Q: What does ML-r2SCAN give for In in Ag at 600 K?
A: The free energy of grain boundary segregation is -0.1 eV.

Task: estimate the ML-r2SCAN result for platinum containing dissolved iodine at 850 kelvin.
Answer: free energy of grain boundary segregation -1.0 eV

Task: estimate the ML-r2SCAN result for rhodium containing dissolved zirconium at 500 kelvin.
Answer: free energy of grain boundary segregation -0.6 eV

Q: What does ML-r2SCAN give for silver containing dissolved selenium at 700 kelvin?
A: The free energy of grain boundary segregation is -0.3 eV.

Q: What does ML-r2SCAN give for copper containing dissolved germanium at 900 kelvin?
A: The free energy of grain boundary segregation is -0.4 eV.

Task: estimate the ML-r2SCAN result for Zn in Ag at 700 K.
Answer: free energy of grain boundary segregation -0.1 eV

Task: estimate the ML-r2SCAN result for cobalt containing dissolved strontium at 500 kelvin.
Answer: free energy of grain boundary segregation -2.0 eV

Q: What does ML-r2SCAN give for tungsten containing dissolved beryllium at 700 kelvin?
A: The free energy of grain boundary segregation is -1.8 eV.

Task: estimate the ML-r2SCAN result for Co in Ti at 600 K.
Answer: free energy of grain boundary segregation -0.7 eV

Q: What does ML-r2SCAN give for copper containing dissolved beryllium at 850 kelvin?
A: The free energy of grain boundary segregation is -0.4 eV.

Task: estimate the ML-r2SCAN result for platinum containing dissolved iron at 900 kelvin.
Answer: free energy of grain boundary segregation 0.1 eV

Q: What does ML-r2SCAN give for palladium containing dissolved gallium at 400 kelvin?
A: The free energy of grain boundary segregation is -0.3 eV.

Task: estimate the ML-r2SCAN result for Mg in Ni at 700 K.
Answer: free energy of grain boundary segregation -0.6 eV

Q: What does ML-r2SCAN give for Ti in Cu at 400 K?
A: The free energy of grain boundary segregation is -0.5 eV.

Task: estimate the ML-r2SCAN result for Tl in W at 600 K.
Answer: free energy of grain boundary segregation -1.9 eV

Task: estimate the ML-r2SCAN result for nickel containing dissolved calcium at 600 kelvin.
Answer: free energy of grain boundary segregation -1.6 eV

Task: estimate the ML-r2SCAN result for iridium containing dissolved ruthenium at 900 kelvin.
Answer: free energy of grain boundary segregation -0.1 eV

Q: What does ML-r2SCAN give for Zn solute in hcp Co at 750 K?
A: The free energy of grain boundary segregation is -0.1 eV.

Task: estimate the ML-r2SCAN result for ruthenium containing dissolved nitrogen at 600 kelvin.
Answer: free energy of grain boundary segregation -1.1 eV

Task: estimate the ML-r2SCAN result for tantalum containing dissolved rhodium at 700 kelvin.
Answer: free energy of grain boundary segregation -0.6 eV

Q: What does ML-r2SCAN give for copper containing dissolved hafnium at 650 kelvin?
A: The free energy of grain boundary segregation is -0.8 eV.

Task: estimate the ML-r2SCAN result for aluminum containing dissolved tantalum at 500 kelvin.
Answer: free energy of grain boundary segregation -0.3 eV

Task: estimate the ML-r2SCAN result for copper containing dissolved calcium at 450 kelvin.
Answer: free energy of grain boundary segregation -1.4 eV

Q: What does ML-r2SCAN give for copper containing dissolved gallium at 750 kelvin?
A: The free energy of grain boundary segregation is -0.2 eV.